These notes report only estimates from a machine-learned model of what the named methods would give, not calculations or measurements. Some random noise has been added.

At the ML-HSE06 level, the binding energy (positive if they attract) (between neutral defects) for the Cr_i-Zn_i complex in anatase TiO2 is 0.03 eV.
The table lists the ML-HSE06 binding energy (positive if they attract) (between neutral defects) for interstitial B next to interstitial Ta in cubic Sc2O3 (Ia-3) as about 0.83 eV.
Note that the ML-HSE06 E_b for neutral defects (isolated defects minus complex) for the complex formed by S in an interstitial position and B in an interstitial position (S_{i}–B_{i}) in cuprite (Cu2O) is 2.46 eV.
ML-HSE06 | substitutional P on the Te site complexed with interstitial Ti (P_Te–Tiᵢ) in CdTe | complex binding energy (positive if bound) for neutral pair from neutral constituents | 2.3 eV
At the ML-HSE06 level, the binding energy (positive if bound) for neutral defects for the (Pt$_\text{i}$–Mg$_\text{Al}$) defect complex in alpha-aluminum oxide (R$\bar{3}$c) is 6.4 eV.
Estimated pair binding energy for neutral pair from neutral constituents (energy released on pairing) for a vacancy of O next to interstitial Cu in monoclinic HfO2 (P21/c) (ML-HSE06): about 1.8 eV.
With exchange and correlation described by ML-HSE06, the pair binding energy for neutral defects (isolated defects minus complex) for a vacancy of Ti next to interstitial Sc in rutile TiO2 (P42/mnm) is 8.3 eV.
Next is S_O-As_O in rhombohedral AlLaO3, where ML-HSE06 puts the binding energy of the complex (isolated defects minus complex) for neutral pair from neutral constituents at 0.66 eV.
Using ML-HSE06, we find that the binding energy Eb for neutral pair from neutral constituents (positive = bound) for a ruthenium–boron defect pair (Ru_i–B_Si) in Si2N2O (#36) is 5.13 eV.
The ML-HSE06 functional places the association energy (neutral pair from neutral constituents, energy released on pairing) for Bi on S's site next to interstitial Pd in 2H-WS2 (P63/mmc) at 0.9 eV.
